Predictions of a model fitted to DFT for possibly hypothetical materials.

| Formula | Space group | Theory | Bulk modulus [GPa] |
|---|---|---|---|
| orthorhombic KAg2VSe4 | Ama2, #40 | ML-r²SCAN | 19.4 |